Surrogate-model predictions

ML-r²SCAN+rVV10 run on P4/mmm Ca3BN3(110) on I41/amd ScPO4(110) finished: work of separation = 0.84 J/m²
ML-r²SCAN+rVV10 run on P4/mmm TaRu(110) on P63/mmc ScTe(10-10) finished: work of separation = 1.66 J/m²
ML-r²SCAN+rVV10 run on A15 W(100)/face-centered cubic Pt(110) finished: work of separation = 6.09 J/m²
ML-r²SCAN+rVV10 run on Pm-3m LuMg(110) on I4/mcm Nb5Ge3(101) finished: work of separation = 3.05 J/m²
ML-r²SCAN+rVV10 run on P63/mmc Ti3Al(10-10) on Cmc21 MoP2(111) finished: work of separation = 3.84 J/m²
ML-r²SCAN+rVV10 run on cubic ScAl3(111)/tetragonal TaO2(100) finished: work of separation = 1.78 J/m²
ML-r²SCAN+rVV10 run on body-centered cubic W(110)/hexagonal TaS2(0001) finished: work of separation = 2.22 J/m²
ML-r²SCAN+rVV10 run on hexagonal PtSb(10-11)/rhombohedral NiS(11-20) finished: work of separation = 1.35 J/m²
ML-r²SCAN+rVV10 run on tetragonal MoSi2(110)/WC-type ZrTe(11-20) finished: work of separation = 2.3 J/m²
ML-r²SCAN+rVV10 run on tetragonal TiSb2(101)/trigonal Ag2F(10-10) finished: work of separation = 1.69 J/m²
ML-r²SCAN+rVV10 run on monoclinic BiSe2(100)/orthorhombic In4Se3(010) finished: work of separation = 0.44 J/m²
ML-r²SCAN+rVV10 run on trigonal Li2CeP2(0001)/orthorhombic KAuO2(001) finished: work of separation = 0.21 J/m²
ML-r²SCAN+rVV10 run on hexagonal HfB2(11-20)/B2 ThTe(100) finished: work of separation = 3.91 J/m²
ML-r²SCAN+rVV10 run on orthorhombic AuSn4(010)/rutile-type RuO2(110) finished: work of separation = 1.7 J/m²
ML-r²SCAN+rVV10 run on hexagonal AlN(10-10)/NaCl-type KI(110) finished: work of separation = 0.58 J/m²
ML-r²SCAN+rVV10 run on MgCu2-type HfMo2(100)/CuAu-type NbIr(100) finished: work of separation = 5.59 J/m²
ML-r²SCAN+rVV10 run on delafossite PtCoO2(01-12)/monoclinic NdSe2(100) (remark: this method failed a lab check: work of separation) finished: work of separation = 1.3 J/m²
ML-r²SCAN+rVV10 run on cubic InP(110)/tetragonal CuGaS2(101) finished: work of separation = 0.91 J/m²
ML-r²SCAN+rVV10 run on tetragonal MoO2(101)/tetragonal RbAgO(110) (remark: this method failed a lab check: work of separation) finished: work of separation = 1.22 J/m²
ML-r²SCAN+rVV10 run on hexagonal Ta4AlC3(0001)/trigonal Nd2O2Se(0001) (remark: this method failed a lab check: work of separation) finished: work of separation = 1.92 J/m²
ML-r²SCAN+rVV10 run on orthorhombic FeAl3Si2(110)/hexagonal ScB2(10-11) finished: work of separation = 3.07 J/m²
ML-r²SCAN+rVV10 run on CrSi2-type TaGe2(10-10)/monoclinic NbAs2(20-1) finished: work of separation = 2.29 J/m²
ML-r²SCAN+rVV10 run on Li(110) in contact with Ta2O5(111) (remark: this method failed a lab check: a work of adhesion's change between two substrates) finished: work of separation = 1.87 J/m²
ML-r²SCAN+rVV10 run on Ti(0001) in contact with LaGaO3(100) (remark: this method failed a lab check: a work of adhesion's change between two substrates) finished: work of separation = 3.72 J/m²
ML-r²SCAN+rVV10 run on body-centered cubic Nb(110)/rhombohedral SbI3(0001) (remark: this method failed a lab check: work of separation) finished: work of separation = 1.76 J/m²
ML-r²SCAN+rVV10 run on tetragonal TiAl3(101)/tetragonal Zr2Ni(211) finished: work of separation = 3.93 J/m²
ML-r²SCAN+rVV10 run on cubic TbHg(110)/tetragonal TaP(103) finished: work of separation = 2.4 J/m²
ML-r²SCAN+rVV10 run on cubic YIr2(110)/rutile-type IrO2(110) finished: work of separation = 3.43 J/m²
ML-r²SCAN+rVV10 run on Fd-3m Ca2Nb2O7(110) on P-3m1 CaZn2As2(0001) finished: work of separation = 0.6 J/m²
ML-r²SCAN+rVV10 run on Fm-3m LaS(100) on Cmcm YSi(010) finished: work of separation = 0.95 J/m²
ML-r²SCAN+rVV10 run on Pd(111) in contact with YF3(010) (remark: this method failed a lab check: a work of adhesion's change between two substrates) finished: work of separation = 0.52 J/m²
ML-r²SCAN+rVV10 run on D03 LaMg3(111)/tetragonal MnIr(101) finished: work of separation = 2.95 J/m²